Q: What does ML-r²SCAN give for non-crystalline Al32.1Hf6.6O61.3 (remark: a learned potential made the glass)?
A: The static dielectric constant is 10.3.

Task: estimate the ML-r²SCAN result for the LaVON2(001) surface [P1].
Answer: surface energy 1.31 J m⁻²

Task: estimate the ML-r²SCAN result for a dilute Zn solute in Cu [Fm-3m].
Answer: E_sol relative to the pure solute element -0.26 eV

Q: What does ML-r2SCAN+rVV10 give for Ti2BiN [P63/mmc]?
A: The E_f is -1.02 eV atom⁻¹.

Task: estimate the ML-r²SCAN result for NaMn2Fe2C [P4/mmm].
Answer: E_f 0.18 eV atom⁻¹

Q: What does an ML model of a dielectric-dependent hybrid + SOC give for La0.5Y0.5ScO3/BaTiO3 on Ba0.5Sr0.5HfO3(001) (remark: this method failed a lab check)?
A: The conduction band offset (BaTiO3 relative to La0.5Y0.5ScO3) is -2.68 eV.

Task: estimate the ML-r2SCAN+rVV10 with HSE06 band edges result for a magnesium antisite on the tin site in chalcopyrite MgSnP2 (in the growth that favours it most) (remark: further charges may be stable).
Answer: defect formation energy at mid-gap 1.70 eV

Q: What does ML-r2SCAN with hybrid band edges give for the interface between BO1.09N0.27 and 3C-SiC (remark: a learned potential made the glass; this method failed a lab check)?
A: The conduction band offset (CBO, B1O1.09N0.27 relative to 3C-SiC) is 4.04 eV.